Estimates for ideal, clean interfaces

When P4/mbm Nb3Si2(111) on Cmc21 Mg2PN3(100) is calculated with ML-r2SCAN+rVV10 (remark: this method failed a lab check: work of separation), the work of interfacial separation is 1.79 J/m². When the FeAl₆(001)/YCu₅(101̄0) interface is calculated with ML-r2SCAN+rVV10, the work of interfacial separation is 2.9 J/m². We ran ML-r2SCAN+rVV10 on the rubidium tetrafluoroaluminate (100)/RbDyS₂(101̄1) interface and found that its work of interfacial separation is 0.53 J/m². We ran ML-r2SCAN+rVV10 on the divanadium carbide (110)/lead(110) interface and found that its work of interfacial separation is 3.13 J/m². We ran ML-r2SCAN+rVV10 on the silver subfluoride (011̄1)/gallium selenide (0001) (P6₃/mmc) interface (remark: this method failed a lab check: work of separation) and found that its work of interfacial separation is 0.58 J/m². When the silver sulfate (001)/tin tungstate (010) interface is calculated with ML-r2SCAN+rVV10, the work of interfacial separation is 0.63 J/m². When the tantalum ditelluride (201̄)/diplatinum silicide (101) interface is calculated with ML-r2SCAN+rVV10, the work of interfacial separation is 0.97 J/m². We ran ML-r2SCAN+rVV10 on the IrGe(001)/indium nitride (112̄0) interface (remark: this method failed a lab check: work of separation) and found that its work of interfacial separation is 2.11 J/m². We ran ML-r2SCAN+rVV10 on P-62m Pd2Si(10-10) on Pm-3m TiRe(100) and found that its work of interfacial separation is 4.39 J/m². When the lanthanum oxyfluoride (100)/beryllium selenide (110) interface is calculated with ML-r2SCAN+rVV10, the work of interfacial separation is 0.42 J/m². We ran ML-r2SCAN+rVV10 on the technetium(101̄0)/scandium monogermanide (111) interface and found that its work of interfacial separation is 3.37 J/m². When P-6m2 TaN(10-10) on I4/mmm Ba4As2O(101) is calculated with ML-r2SCAN+rVV10 (remark: this method failed a lab check: work of separation), the work of interfacial separation is 0.84 J/m². When P6/mmm YCu5(10-10) on P4/mmm BaNb7O9(001) is calculated with ML-r2SCAN+rVV10, the work of interfacial separation is 1.97 J/m². We ran ML-r2SCAN+rVV10 on the NbPd₃(112)/iron(100) interface and found that its work of interfacial separation is 3.96 J/m². When the V₃Ge(110)/iridium(111) interface is calculated with ML-r2SCAN+rVV10, the work of interfacial separation is 6.14 J/m². When the lead(111)/CoSn(0001) interface is calculated with ML-r2SCAN+rVV10, the work of interfacial separation is 2.04 J/m². We ran ML-r2SCAN+rVV10 on rhenium(0001) on a C49-type zirconium disilicide (001) substrate (remark: this method has passed no lab check, and failed one on pairs that react) and found that its work of separation (WoS) is 4.11 J/m². When the SrHg(100)/barium tritelluride (001) interface is calculated with ML-r2SCAN+rVV10 (remark: this method failed a lab check: work of separation), the work of interfacial separation is 2.24 J/m². When the lithium(100)/cubic zinc sulfide (100) interface is calculated with ML-r2SCAN+rVV10 (remark: this method failed a lab check: work of separation), the work of interfacial separation is 1.66 J/m². We ran ML-r2SCAN+rVV10 on Pm-3m FeNi3(111) on Im-3m K(111) and found that its work of interfacial separation is 1.23 J/m². When the ferric oxide (011̄2)/AlGaN₂(100) [wurtzite (11-20)] interface is calculated with ML-r2SCAN+rVV10, the work of interfacial separation is 3.43 J/m². We ran ML-r2SCAN+rVV10 on lead(001) on an orthorhombic perovskite-type lanthanum indate (010) substrate (remark: this method failed a lab check: a work of adhesion's change between two substrates) and found that its work of separation (WoS) is 1.76 J/m². When the Cs₂Se₃(110)/CaZn₂P₂(0001) interface is calculated with ML-r2SCAN+rVV10, the work of interfacial separation is 0.43 J/m². We ran ML-r2SCAN+rVV10 on R-3m KLaS2(10-11) on Fm-3m LiI(111) and found that its work of interfacial separation is 0.63 J/m². We ran ML-r2SCAN+rVV10 on I41md TaAs(101) on Fm-3m CaTe(100) (remark: this method failed a lab check: work of separation) and found that its work of interfacial separation is 0.65 J/m². We ran ML-r2SCAN+rVV10 on ruthenium(0001) on a scheelite-type calcium molybdate (112) substrate (remark: this method failed a lab check: a work of adhesion's change between two substrates) and found that its work of separation (WoS) is 1.03 J/m². We ran ML-r2SCAN+rVV10 on Fm-3m HfB12(100) on Fm-3m Cu(110) and found that its work of interfacial separation is 3.2 J/m². When the YbPd(111)/scandium monosilicide (010) interface is calculated with ML-r2SCAN+rVV10, the work of interfacial separation is 2.74 J/m². We ran ML-r2SCAN+rVV10 on the α-W(110)/CaPdF₆(011̄2) interface (remark: this method failed a lab check: work of separation) and found that its work of interfacial separation is 3.6 J/m². We ran ML-r2SCAN+rVV10 on the LaCuO₂(011̄2)/SrCaSi(001) interface and found that its work of interfacial separation is 1.02 J/m². We ran ML-r2SCAN+rVV10 on the titanium digermanide (010)/LiPb(112̄0) interface and found that its work of interfacial separation is 1.14 J/m². We ran ML-r2SCAN+rVV10 on the hafnium digermanide (001)/cubic zirconia(111) interface (remark: this method failed a lab check: work of separation) and found that its work of interfacial separation is 1.19 J/m².